Formula, Space group, Method, Result
YAl2Ga, P63/mmc, ML-DFT (r2SCAN), magnetization M 0.000 μ_B/atom
Cu2ZrSe2S, C2/m, ML-DFT (r2SCAN), bulk-to-shear modulus ratio 2.32